At the ML-r2SCAN with HSE06 band edges level, N incorporated on the O sublattice (NO) in Rb$_7$Na$_7$Ga$_2$Os$_7$O$_{31}$ (space group P2$_1$, #4) (remark: further charges may be stable) shows a transition level ε(0/1-) measured from the VBM of 1.38 eV.
According to ML-r2SCAN+rVV10, PdSe$_2$ monolayer/Ru(0001) has a work per unit area to rigidly separate the interface of 3.44 J/m2.
According to ML-DFT (r2SCAN), CoAs (space group Pnma, #62) has a plasma energy of 3.56 eV.
According to ML-DFT (r2SCAN), amorphous HfO$_2$ with an IrNi overlayer (remark: a learned potential made the glass) has an unrelaxed W$_{ad}$ of 2.08 J/m2.
At the ML-r2SCAN+rVV10 with HSE06 band edges level, ZrO$_2$(100) (P4$_2$/nmc) covered by ZrSi$_2$(010) (Cmcm), lattice match 2 (remark: this method failed a lab check) shows an n-type barrier height of 1.16 eV.
At the ML-r2SCAN+rVV10 level, Tc(10$\bar{1}$1) (P6$_3$/mmc) on TaON(100) (P2$_1$/c) (remark: this method failed a lab check) shows a work of separation of 2.59 J/m2.
According to ML-DFT (r2SCAN), Mn in dilute solid solution in fcc Ag has an impurity solution energy relative to its pure element of 0.21 eV.
At the ML-HSE06 + SOC level, the InGaP (In fraction 0.5)/SiGe (Ge fraction 0.84375) heterojunction on a (001) GaAs substrate (remark: this method failed a lab check) shows a valence band step from Si$_{0.15625}$Ge$_{0.84375}$ to In$_{0.5}$Ga$_{0.5}$P of -0.87 eV.
According to ML-DFT (r2SCAN), Sc$_2$GeS$_5$ (space group P2$_1$/c, #14) (remark: without LO-TO splitting) has a maximum zone-center phonon frequency (no LO-TO splitting) of 441 1/cm.
At the ML-DFT (r2SCAN) level, Nb$_2$Pb (space group I4/mcm, #140) shows a plasma energy of 3.25 eV.
At the ML-r2SCAN+rVV10 with HSE06 band edges level, Na$_2$O(111) (Fm$\bar{3}$m) covered by TiTc(100) (Pm$\bar{3}$m) (remark: this method failed a lab check) shows an n-type barrier height of 0.61 eV.
At the ML-r2SCAN+rVV10 level, La$_4$RhAs$_3$(001) (space group I4/mmm, #139) shows a surface energy σ of 0.83 J/m2.
According to ML-r2SCAN+rVV10 with HSE06 band edges, O on As's site in Mg2SnSiAs4 (space group I-4) (remark: further charges may be stable) has a transition level ε(0/1-) measured from the VBM of 0.85 eV.
According to an ML model of a dielectric-dependent hybrid + SOC, β-Al0.25In0.5Ga1.25O3/β-Al0.75Ga1.25O3 on β-Al0.25Ga1.75O3(001) (remark: this method failed a lab check) has a valence band step from β-Al$_{0.75}$Ga$_{1.25}$O$_3$ to β-Al$_{0.25}$In$_{0.5}$Ga$_{1.25}$O$_3$ of 0.27 eV.
At the ML-r2SCAN+rVV10 with HSE06 band edges level, monolayer InSe on Re(0001) (remark: this method failed a lab check) shows an n-type barrier height of 0.68 eV.
According to ML-DFT (r2SCAN), a neutral K monovacancy (VK) in K$_2$PtIn (space group P4/nmm, #129) (potassium chemical potential at its upper limit) has an E$_f$ of 0.99 eV.
At the ML-DFT (r2SCAN) level, melt-quenched amorphous Ge$_{47}$Sb$_9$Te$_{27}$Se$_{17}$ (remark: a learned potential made the glass) shows a low-frequency dielectric constant of 28.7.
At the ML-r2SCAN+rVV10 level, the (100) surface of NdAsO3 (space group P21/m) (remark: 4f levels left out) shows an E$_{vac}$ − E$_{VBM}$ of 5.76 eV.
At the ML-r2SCAN+rVV10 level, ZnGa$_2$GeAs$_4$(102) (space group I$\bar{4}$2m, #121) shows an E$_{vac}$ − E$_{VBM}$ of 5.16 eV.
At the ML-r2SCAN+rVV10 level, HgPtS$_4$ (space group C2/m, #12) shows a predicted band-gap energy of 0.49 eV.
According to ML-DFT (r2SCAN), melt-quenched amorphous Bi$_{23}$Si$_{40}$Te$_{37}$ (remark: a learned potential made the glass) has a low-frequency dielectric constant of 20.4.
According to ML-r2SCAN+rVV10, CsAuI$_4$ (space group P2$_1$/c, #14) has an average electron effective mass of 0.84 m0.
At the ML-r2SCAN+rVV10 with HSE06 band edges level, the CaGe$_2$O$_5$(010) (P$\bar{1}$)/SrMg$_2$As$_2$(0001) (P$\bar{3}$m1) heterojunction shows a valence band step from SrMg$_2$As$_2$ to CaGe$_2$O$_5$ of -3.79 eV.
According to ML-DFT (r2SCAN), FeO(MoO$_3$) (space group P2$_1$/c, #14) has a r2SCAN-calculated ε$_{inf}$ of 7.47.